Estimates, from a fitted model

Each compound, then its ML-estimated Debye temperature Θ_D [K]
Sc3B2 528
Y0.44Ho0.56Fe2 319
Cr0.86Ru0.14 533
Si13Ca 542
LaSiAu 260
Li13Eu 254
Mo0.88Re0.12 438
Rb5Au3Hf2 102
Ge3Au 220
GdIn2.8Bi0.2 193
CdCo3O 336
CsCaMnBe2As3 264
ScOs0.57Si3.43 520
CeIr2P2 305
Ga7Nb3 409
Ti3Al0.69Ga0.31 (P63/mmc, hexagonal) 468
Tl3TaO4 141
SrCu2SnSe4 218
KSrAsS4 219
S0.28Mo0.72B2 712
PrAuSb2 210
Sr3Nb2ZnO9 401
Nb0.95Au0.05Ni2Sn 211
K2GeO3 (P21/c, monoclinic) 327